Approximate values from a learned model for possibly hypothetical materials (not first-principles results).

At the ML-HSE06 hybrid DFT level, La2Yb2Te5 [C2/m] shows a predicted band gap of 0.76 eV.
According to ML-HSE06 hybrid DFT, Ra3In2S6 [I4/mmm] has a predicted band gap of 1.28 eV.